# Output of a DFT surrogate for possibly hypothetical materials

With ML-HSE06 + SOC, we obtain for In0.1875Al0.125Ga0.6875As/In0.25Al0.375Ga0.375As on GaAs(001) (remark: this method failed a lab check) a barrier height for holes going from In0.1875Al0.125Ga0.6875As to In0.25Al0.375Ga0.375As of 0.11 eV.
Calculations on α-In2Se3 monolayer (octahedral indium down)/dicalcium nitride with ML-r²SCAN+rVV10 with HSE06 band edges (remark: this method failed a lab check) yield an electron barrier height of -0.22 eV.
With ML-r2SCAN, we obtain for SrGeN2 (I-42d) a m_h* of 1.04 mₑ.
Calculations on P on Sc's site in LaSc3Ga4P8 (P212121) with ML-r²SCAN with HSE06 band edges (remark: further charges may be stable) yield a transition level ε(−1/0) measured from the VBM of 0.95 eV.